Compound & Symmetry & Case & Theory & Remark & Result \\
\hline
orthorhombic Dy₄ZnCo₄Si₃Ru₂ & Immm & - & ML-r2SCAN meta-GGA & 4f levels left out & estimated band gap 0.0 eV \\
orthorhombic dinickel phosphide(2 1 0) slab & Pnma & - & ML-RPBE & - & adsorption energy of N by RPBE 0.8 eV \\
trigonal intermetallic Mg₁₄CdSn & P3̄ & - & ML-r2SCAN meta-GGA & - & plasma frequency 5.4 eV \\
triclinic arsenic trisulfide & P1̄ & substitutional N on the S site & ML-HSE06 hybrid DFT & further charges may be stable & transition level above valence band (0/-1) 0.8 eV \\